Neural-network predictions for materials that may not exist (not calculations).

ML-r2SCAN meta-GGA gives orthorhombic Eu$_2$SbTe$_4$ (space group Pnma) a universal elastic anisotropy index of 0.30. ML-r2SCAN meta-GGA predicts that monoclinic Sb$_2$O$_5$ (space group C2/m) has a universal elastic anisotropy index of 2.64. ML-r2SCAN meta-GGA predicts that orthorhombic YCa$_3$B$_{24}$ (space group Cmmm) has a universal elastic anisotropy index of 2.73. ML-r2SCAN meta-GGA gives monoclinic IrNbLaGe$_2$ (space group C2/m) a universal elastic anisotropy index of 0.42. ML-r2SCAN meta-GGA gives cubic Ga$_{12}$NiV$_4$ (space group Im$\bar{3}$m) a universal elastic anisotropy index of 0.050. ML-r²SCAN+rVV10 predicts that monoclinic NiGeSe$_3$ (space group C2/m) has a universal elastic anisotropy index of 4.3. ML-r2SCAN meta-GGA gives tetragonal MoY (space group P4/nmm) a universal elastic anisotropy index of 0.82. ML-r2SCAN meta-GGA predicts that orthorhombic Rh$_2$Ag$_2$Zn$_2$Zr$_3$La$_3$ (space group Pbam) has a universal elastic anisotropy index of 0.39. ML-r2SCAN meta-GGA predicts that orthorhombic Au$_2$Nb (space group Fddd) has a universal elastic anisotropy index of 0.73. ML-r²SCAN+rVV10 gives Ag2CdSiTe4 (space group I-4) a universal elastic anisotropy index of 0.80. ML-r2SCAN meta-GGA gives tetragonal AuRhHf$_2$ (space group P4/mmm) a universal elastic anisotropy index of 1.68. ML-r2SCAN meta-GGA gives orthorhombic Al$_3$Y$_4$Si (space group Imm2) a universal elastic anisotropy index of 0.58.